| crystal | space group | case | functional | result |
|---|---|---|---|---|
| Ca2ZnAs2 | Cmc21 | - | ML-r2SCAN+rVV10 and r2SCAN | maximum thickness-shear electromechanical coupling coefficient k² 15.5 % |
| orthorhombic Sb₂Pd₃Se₈ | Pbam | - | ML-DFT-r2SCAN | ionic permittivity 2.58 |
| rhombohedral AgPt₃O₆ | R3̄c | - | ML-DFT-r2SCAN | mean imaginary part of the interband dielectric function from 800 to 2500 nm 4.3 |
| tetragonal Al₃Ba₄ | I4/mmm | - | ML-DFT-r2SCAN | mean imaginary part of the interband dielectric function from 800 to 2500 nm 25.0 |
| monoclinic BeTlKI₄ | P2₁/m | - | ML-r2SCAN+rVV10 | cohesive energy (E_coh) 2.84 eV per atom |
| tetragonal SnAuY | P4mm | - | ML-DFT-r2SCAN | maximum phonon gap 6 1/cm |
| Ba3Ti14SeO33 | P312 | - | ML-DFT-r2SCAN | cohesive energy (E_coh) 6.52 eV per atom |
| orthorhombic MgSbSr | Pbam | - | ML-DFT-r2SCAN | constant-volume specific heat (Cv, 298 K) 0.306 kJ/(kg K) |
| orthorhombic AlPd₂Hf₂ | Immm | - | ML-DFT-r2SCAN | transverse contraction ratio 0.370 |
| orthorhombic Y₈Ge₅As | Immm | - | ML-DFT-r2SCAN | ħω_p,min 1.32 eV |
| trigonal FeCu₂SiO₄ | P3̄m1 | - | ML-r2SCAN+U shifted to the HSE06 gap | zero-frequency electronic refractive index 2.24 |
| monoclinic Rh₂Se | C2/m | - | ML-DFT-r2SCAN | CIELAB lightness L* 80.9 |
| orthorhombic Cu₁₀ThSr | Pmmm | - | ML-DFT-r2SCAN | volume-normalized absorption cross section of a small nanosphere in water (700–1350 nm) 3.87 μm²/μm³ |
| tetragonal Y₁₁Zr₆Ge₆Sb₃Ir₄ | P4/mmm | - | ML-DFT-r2SCAN | Young's modulus (Y) 137 GPa |
| CoH8N4F4 | P-1 | - | ML-DFT-r2SCAN | DOS effective mass md* of the conduction band 16.6 m0 |
| tetragonal MgCu₂SbS₄ | I4̄2m | neutral V_{Sb} defect, Sb-rich | ML-r2SCAN+rVV10 | unrelaxed E_form 2.03 eV |